Output of a DFT surrogate for possibly hypothetical materials (not first-principles results)

NiSi(111)/NaO(10-10), lattice match 2 | ML-r2SCAN+rVV10 with HSE06 band edges (remark: this method failed a lab check) | Ec − EF at the interface: 1.5 eV